Estimates from a network trained on simulations (not first-principles results)

compound & symmetry & method & result \\
\hline
ordered BeTe0.25S0.75 & I-42m & ML-DFT (r2SCAN) & high-frequency dielectric constant ε∞ (r2SCAN) 5.53 \\
Ge6H3KV2O4 & Cc & ML-hybrid DFT (HSE06) & electronic part of the relative permittivity (εel) 7.36 \\
BiInO3 & P63cm & ML-r²SCANh & electronic part of the relative permittivity (εel) 4.96 \\
Rb2MgPd2O6 & C2/m & ML-DFT (r2SCAN) & high-frequency dielectric constant ε∞ (r2SCAN) 5.03 \\